# Approximate values from a learned model for materials that may not exist (not simulated directly)

With ML-DFT (r2SCAN), we obtain for intermetallic Lu₃Ni₂Sc₉ [Immm] a lowest plasmon of 13 eV.
Calculations on the thallium copper silicide TlCuSi [P6₃/mmc] with ML-DFT (r2SCAN) yield a lowest plasmon of 13 eV.